Surrogate-model predictions for materials that may not exist (not simulated directly).

crystal, space group, system, method, result
Ca₂₃Ge₄TeO₃₂, Amm2, -, ML-DFT-r2SCAN, ε(0) 14.2
CuZrTe2, P3m1, (01-12) surface, ML-DFT-r2SCAN, surface formation energy 0.26 J m-2